Co(10-10)/monolayer SnSe was studied in ML-r2SCAN+rVV10, where its unrelaxed work of separation W_sep equals 2.59 J m⁻².
Within ML-HSE06, trigonal AgCdRhCl6 [#163] is found to have an estimated E_g of 2.90 eV.
the InGaP (In content 25%)/In0.125Al0.625Ga0.25P heterojunction, pseudomorphic on In0.875Ga0.125P(001) was studied in ML-HSE06+SOC (remark: this method failed a lab check), where its ΔE_v (In0.25Ga0.75P relative to In0.125Al0.625Ga0.25P) equals 0.28 eV.
a film of Ba(110) on Zr-terminated CaZrO3(010) was studied in ML-r2SCAN+rVV10 (remark: this method failed a lab check), where its W_sep equals 1.27 J m⁻².
GaN(0001) with an ErGa2 overlayer was studied in ML-r2SCAN with HSE06 band edges (remark: this method failed a lab check; 4f levels left out), where its n-type Schottky barrier equals 0.82 eV.
Sc6WO12 [R-3] was studied in ML-r2SCAN, where its direction-averaged phonon thermal conductivity of the isotopically pure crystal at 300 K from the Boltzmann transport equation with r2SCAN equals 5.6 W/(m K).
Within ML-r2SCAN+rVV10, monoclinic SrAcAlS4(110) surface [#11] is found to have an ionization potential of 6.01 eV.
Within an ML model of a learned potential, amorphous Si20.7Ta7.6Al4.6O67.2 is found to have a ρ of 3.34 g cm⁻³.